# Values estimated by a neural network for real and hypothetical materials

monoclinic Sr3BeHgPb3F16 [#4] by ML-HSE -> predicted band gap 4.61 eV
Fd-3m CoCr2O4(100) on I41/a SrAu2O4(112) by ML-r2SCAN+rVV10 with HSE06 band edges -> valence offset (film less substrate) 0.25 eV